Estimates, from a fitted model

The reference value for the ML-estimated energy gap of AlInHgS₄ is 2.87 eV.
Take the ML-estimated band gap of CsTbCuTe3 to be 0.89 electron volts.
Regarding LiGePO₅, its ML-estimated bandgap is 7.01 eV.
The reference value for the ML-estimated energy gap of Ta₄LiSb₃O₁₂ is 2.40 eV.
The material of interest, AlSe₀.₂₅S₀.₇₅Br₇, has an ML-estimated band-gap energy of 1.93 eV.
One useful number: CrLaHS₅ has an ML-estimated band gap energy of 2.0 eV.
Typical value at room temperature, ML-estimated energy gap of In₀.₀₀₅₄Cu₁.₉₂O₀.₉₉N₀.₀₈₄₆ (Pn3̄m): 2.6 electron-volts
NRb₃ possesses an ML-estimated band gap of 0.97 eV.
Sample: Li₂C. Known ML-estimated band gap: 2.19 eV.
// Bi₂Se₃S₂: ML-estimated band gap is 0.80 eV
CsNdCdSe3 has an ML-estimated band-gap energy of 2.43 electron-volts.
Using CuRbF₃? Its ML-estimated fundamental gap is 1.92 electron volts.
Bi₂NaO₅Sc exhibits an ML-estimated band-gap energy of 2.24 eV.
The accepted ML-estimated band gap of Sr₃BiS₂.₉₉I₀.₀₁F₃ (C2/m) is 1.91 eV.
Q: What is the ML-estimated bandgap of CsCuF3?
A: 2.85 eV.
Mo₀.₉₆W₀.₀₄Se₂? ML-estimated bandgap is 1.06 eV.